Estimates for ideal, clean interfaces

According to surrogate r2SCAN+rVV10, the Rh(111)/FeB-type ZrSi(111) interface (remark: this method has passed no lab check, and failed one on pairs that react) has an ideal work of separation (W_sep) of 4.44 J m-2.